Machine-learning estimates, not calculations

Calculations on a boron–selenium defect pair (B_Ga–Se_As) in CuAu-I ordered InGaAs2 (ordered alloy phase) with ML-estimated HSE06 yield a binding energy (positive if they attract) (B_Ga(0) + Se_As(+1) → B_Ga–Se_As(+1)) of -0.2 eV.
With ML-estimated HSE06, we obtain for an indium-for-silicon substitution paired with a vanadium-for-carbon substitution in 3C-silicon carbide (remark: shallow levels aren't counted) a transition level above valence band (+2/+1) of 0.22 eV.